{"compound": "SrY2Si3O10", "space_group": "P21/m", "system": "Sr and Y on each other's sites, charge: 0", "method": "ML-r²SCAN", "formation energy of a pair of neighbouring anti-site defects [eV]": 1.58}